Values estimated by a neural network for real and hypothetical materials (not simulated directly):

With ML-DFT-r2SCAN, we obtain for largely disordered AlCd on a-ZrO<sub>2</sub> (remark: a learned potential made the glass) an unrelaxed work of adhesion of 1.89 J m-2. With ML-DFT-r2SCAN, we obtain for largely disordered CrHf on amorphous ZrO2 with 7 O/nm² between them (remark: a learned potential made the glass) an unrelaxed work of adhesion of 3.82 J m-2.